Crystal & Space group & Theory & Result \\
\hline
CoPt$_2$RhO$_5$ & Imm2 & ML-r2SCAN+U & shear modulus 57 GPa \\
(102) In$_2$Si$_4$Sn$_3$ surface & Pnma & ML-r2SCAN & work function 4.38 eV \\